Values estimated by a neural network for possibly hypothetical materials:

formula & symmetry & case & theory & remark & result \\
\hline
GaSb/In$_{0.5}$Ga$_{0.5}$As$_{0.9375}$P$_{0.0625}$ heterostructure, pseudomorphic on InP(110) & - & - & ML-HSE06 with spin–orbit coupling & this method failed a lab check & conduction band discontinuity ΔE$_{c}$ (positive if higher in the second layer) -0.68 eV \\
BiSb3O6 & Pnma & - & ML-DFT-r2SCAN & - & m$_{h}$* 2.39 m_0 \\
Ag$_{2}$Au$_{7}$ & P$\bar{3}$1m & - & ML-DFT-r2SCAN & - & shear modulus 23.2 GPa \\
β-Al$_{0.75}$Ga$_{1.25}$O$_{3}$/β-Al$_{1.25}$In$_{0.5}$Ga$_{0.25}$O$_{3}$ heterostructure, pseudomorphic on β-Ga$_{2}$O$_{3}$($\bar{2}$01) & - & - & an ML model of a dielectric-dependent hybrid with spin–orbit coupling & this method failed a lab check & conduction band discontinuity ΔE$_{c}$ (positive if higher in the second layer) 0.05 eV \\
RbKNb$_{2}$Te$_{2}$O$_{12}$ & C222$_{1}$ & neutral O vacancy, O-rich & ML-DFT-HSE06 & - & ΔE$_{f}$ 2.01 eV \\
Ag$_{2}$MnSe$_{3}$ & C2/c & - & ML-r²SCAN+rVV10 & - & B$_{0}$ 62 GPa \\
W6PCl17 & C2 & - & ML-r²SCAN+U+rVV10 & without LO-TO splitting & highest optical phonon frequency at Γ 417 cm⁻¹ \\
ZnGaAsS & R3m & substitutional O impurity at the As site, in the growth that favours it most & ML-r²SCAN with HSE06 band edges & further charges may be stable & formation energy (E$_{F}$ = E$_{g}$/2) 1.85 eV \\
Nb$_{6}$C$_{5}$/InGaP$_{2}$(001) interface & - & - & ML-r²SCAN with HSE06 band edges & this method failed a lab check & Φ$_{Bn}$ 0.67 eV \\
CdCN$_{2}$(11$\bar{2}$0)/BeS(110) stack & - & - & ML-r²SCAN+rVV10 with HSE06 band edges & - & valence band discontinuity ΔE$_{v}$ (positive if higher in the film) -0.01 eV \\
Y$_{2}$B$_{2}$Te$_{3}$S$_{3}$ & Pnma & - & ML-r²SCAN+rVV10 & - & m$_{h}$* 0.76 m_0 \\
FeBi & P4/nmm & - & ML-r²SCAN+rVV10 & - & predicted bandgap energy 0.00 eV \\